TiW(111) [bcc (111)] on BeO(10-10)
functional: ML-r²SCAN+rVV10 with HSE06 band edges
remark: this method failed a lab check
n-type Schottky barrier height: 4.40 eV

amorphous Zn74S14W12 oxide
functional: ML-r²SCAN+rVV10
remark: a learned potential made the glass
formation energy per atom (E_form): -1.83 eV per atom